crystal & space group & method & net spin moment [μB/atom] \\
\hline
AcGa3N4 (actinium gallium nitride) & Cmc21, No. 36 & ML-DFT-HSE06 & 0.000 \\
LuBiBr6 (lutetium bismuth bromide) & Amm2, No. 38 & ML-r2SCAN+rVV10 & 0.000 \\